Neural-network predictions for materials that may not exist (not first-principles results):

ML-r2SCAN run on BaSbF₇ (space group #2) finished: mean phonon frequency = 279 cm-1